Estimated by a model fitted to DFT

molybdenite (molybdenum disulphide) (space group P63/mmc, hexagonal), O–As complex (O_S–As_Mo) by surrogate HSE06 hybrid DFT (remark: shallow levels aren't counted) → transition level above valence band (0/-1) 0.23 eV
hafnia (HfO2) (space group Pca21, orthorhombic), O–Ba complex (O_i–Ba_Hf) by ML-HSE06 hybrid DFT (remark: shallow levels aren't counted) → transition level above valence band (-2/-4) 2.62 eV
alpha-beryllium oxide, La–B complex (La_Be–B_Be) by ML-estimated HSE06 hybrid DFT (remark: shallow levels aren't counted) → transition level above valence band (+2/0) 6.41 eV
hafnium silicate (HfSiO4) (space group I41/amd, tetragonal), Sc–Ga complex (Sc_Hf–Ga_Hf) by ML-HSE06 hybrid DFT (remark: shallow levels aren't counted) → transition level above valence band (+1/0) 0.27 eV